A fitted model's guesses for possibly hypothetical materials (not simulated directly).

When Ga₀.₅In₀.₅As/InAs, coherently strained to (001)-oriented InP is calculated with ML-HSE06 + SOC (remark: this method failed a lab check), the hole barrier from the first layer into the second is -0.14 eV.
When Ge₀.₂₅Si₀.₇₅/AlAs₀.₄₃₇₅P₀.₅Sb₀.₀₆₂₅, coherently strained to (001)-oriented Si₀.₂₅Ge₀.₇₅ is calculated with ML-HSE06 + SOC (remark: this method failed a lab check), the hole barrier from the first layer into the second is 0.58 eV.
We ran ML-HSE06 + SOC on InP/Ga₀.₃₇₅In₀.₆₂₅As, coherently strained to (001)-oriented In₀.₉₃₇₅Al₀.₀₆₂₅As (remark: this method failed a lab check) and found that its hole barrier from the first layer into the second is -0.37 eV.
We ran ML-HSE06 + SOC on AlP₀.₅As₀.₅/GaP₀.₁₈₇₅As₀.₈₁₂₅, coherently strained to (001)-oriented In₀.₆₂₅Al₀.₃₇₅As (remark: this method failed a lab check) and found that its hole barrier from the first layer into the second is -0.62 eV.
When In₀.₃₁₂₅Ga₀.₆₈₇₅As₀.₂₅Sb₀.₇₅/In₀.₉₃₇₅Al₀.₀₆₂₅As₀.₈₇₅Sb₀.₁₂₅, coherently strained to (001)-oriented Al₀.₅₆₂₅Ga₀.₄₃₇₅Sb is calculated with ML-HSE06 + SOC (remark: this method failed a lab check), the hole barrier from the first layer into the second is 0.39 eV.
When In0.8125Ga0.1875As0.1875P0.8125/In0.6875Ga0.3125As0.375P0.625 on In0.1875Al0.8125P(001) is calculated with ML-HSE06 + SOC (remark: this method failed a lab check), the hole barrier from the first layer into the second is -0.10 eV.
When Ga₀.₃₇₅In₀.₆₂₅As/InP₀.₇₅As₀.₂₅, coherently strained to (001)-oriented GaAs is calculated with ML-HSE06 + SOC (remark: this method failed a lab check), the hole barrier from the first layer into the second is 0.33 eV.
We ran ML-HSE06 + SOC on Ga₀.₆₈₇₅In₀.₃₁₂₅P/Al₀.₆₈₇₅Ga₀.₃₁₂₅As₀.₉₃₇₅P₀.₀₆₂₅, coherently strained to (001)-oriented GaAs (remark: this method failed a lab check) and found that its hole barrier from the first layer into the second is -0.01 eV.